# Estimates from a network trained on simulations for real and hypothetical materials

[ML-HSE06 + spin-orbit coupling] interface of AlGaAs (12.5% Al) with In0.625Ga0.375As0.0625P0.9375 (substrate: GaAs(001)) (remark: this method failed a lab check): electron barrier from the first layer into the second = -0.08 eV